Learned estimates of DFT results:

compound, functional, remark, density [g/cm³]
non-crystalline Si0.5Al0.21Ti0.17B0.12O1.835, ML-r²SCAN+rVV10, a learned potential made the glass, 2.50